Formula	Symmetry	Case	Functional	Median group velocity of heat-carrying phonons [km/s]
Mg2MnO3	Cc	at 300 K	ML-DFT-r2SCAN	4.0
Zn5TeSe4	P3m1	at 300 K	ML-r2SCAN+rVV10	2.0
InS	P4/nmm	at 300 K	ML-r2SCAN+rVV10	2.0
SrRhF6	P-1	at 300 K	ML-DFT-r2SCAN	2.2
NaErP2S6	P-1	at 300 K	ML-r2SCAN+rVV10	2.1
ordered ScBeInTe0.5S3.5	P2_1	at 300 K	ML-DFT-r2SCAN	2.3
PaOCl3	C2/m	at 300 K	ML-r2SCAN+rVV10	2.4
Sr2Ca2SeS2O	P-1	at 300 K	ML-r2SCAN+rVV10	2.7
SrAlTaO5 (strontium aluminum tantalum oxide)	C2/c	at 300 K	ML-r2SCAN+rVV10	2.9
Fe9Co7Ni7OF46	Pc	at 300 K	ML-r2SCAN+U	2.7
BaTb2MgO5 (barium terbium magnesium oxide)	Pnma	at 300 K	ML-DFT-r2SCAN	2.7
Pb2UWO8 (lead uranium tungsten oxide)	P2_1/c	at 300 K	ML-DFT-r2SCAN	1.7
HgZnS2	P-4m2	at 300 K	ML-DFT-r2SCAN	1.7
Sr7PdB6O18	R-3	at 300 K	ML-DFT-r2SCAN	2.6
Fe2Ba3K32SeO27	Cmmm	at 300 K	ML-DFT-r2SCAN	2.3
Cd3Nb6O11 (cadmium niobium oxide)	P-3m1	at 300 K	ML-DFT-r2SCAN	2.9
PbTe3O4F6	Fm-3m	at 300 K	ML-DFT-r2SCAN	1.6
AgNiAlF6 (silver nickel aluminum fluoride)	P-31c	at 300 K	ML-r2SCAN+U	1.9
Ni2Cu3O5 (nickel copper oxide)	P4_2/mnm	at 300 K	ML-DFT-r2SCAN	3.1
Th2SrN4H2	Pnnm	at 300 K	ML-DFT-r2SCAN	2.3
ordered Sr0.75Ca0.25Te	P4/mmm	at 300 K	ML-r2SCAN+rVV10	1.8
Ca9Bi4Sb8 (calcium bismuth antimonide)	P-3m1	at 300 K	ML-r2SCAN+rVV10	1.6
K4Be3O5	C2/c	at 300 K	ML-DFT-r2SCAN	2.7
ordered Mg0.5Zn0.5GeAs1.5P0.5	P1	at 300 K	ML-r2SCAN+rVV10	2.6
YGa7N8	Cmc21	at 300 K	ML-DFT-r2SCAN	3.4
erbium cobaltate (ErCoO3)	Cm	at 300 K	ML-r2SCAN+U	3.0
NaCoPdO4	Imma	at 300 K	ML-DFT-r2SCAN	3.5
rubidium hydride (RbH)	Pm-3m	at 300 K	ML-r2SCAN+rVV10	1.8
SmNaO2	R-3m	at 300 K	ML-DFT-r2SCAN	2.9
caesium iodide (CsI)	Pm-3m	at 300 K	ML-r2SCAN+rVV10	1.3
CaZn14Sn2P22 (calcium zinc tin phosphide)	C2	at 300 K	ML-r2SCAN+rVV10	2.7
Cr3O4Br	P2/c	at 300 K	ML-DFT-r2SCAN	3.3